Estimates for ideal, clean interfaces

film of triiron aluminide (100) on aluminum antimonide (110) by surrogate r2SCAN+rVV10 (remark: this method failed a lab check: work of separation) => work of interfacial separation 2 J m-2
Fm-3m CoSi2(111) on Fm-3m LaSb(100) by surrogate r2SCAN+rVV10 => work of interfacial separation 1.7 J m-2
Pmmn Cu3Sn(021) on R-3m KPrO2(0001) by surrogate r2SCAN+rVV10 (remark: this method failed a lab check: work of separation) => work of interfacial separation 0.5 J m-2
film of CoPt(100) on gallium(III) sulfide (010) by surrogate r2SCAN+rVV10 (remark: this method failed a lab check: work of separation) => work of interfacial separation 1.2 J m-2
film of zirconium disilicide (001) on thorium monophosphide (100) by surrogate r2SCAN+rVV10 => work of interfacial separation 1.5 J m-2
film of scandium arsenide (100) on ditantalum boride (001) by surrogate r2SCAN+rVV10 => work of interfacial separation 2.5 J m-2
I4/mmm TiGa3(112) on P21212 Pd7Se4(010) by surrogate r2SCAN+rVV10 => work of interfacial separation 2.6 J m-2
Cmcm NbB(010) on Pnma Ca2GeO4(100) by surrogate r2SCAN+rVV10 (remark: this method failed a lab check: work of separation) => work of interfacial separation 1.3 J m-2
Cmcm ScSi(010) on Pmmn Cu3Al(100) by surrogate r2SCAN+rVV10 => work of interfacial separation 2.3 J m-2
film of PdGa(100) on SrMg(100) by surrogate r2SCAN+rVV10 => work of interfacial separation 2.1 J m-2
film of magnesium germanium nitride (010) on tin monoxide (001) by surrogate r2SCAN+rVV10 => work of interfacial separation 0.6 J m-2
film of V$_3$Sn(111) on niobium diselenide (0001) by surrogate r2SCAN+rVV10 => work of interfacial separation 2.3 J m-2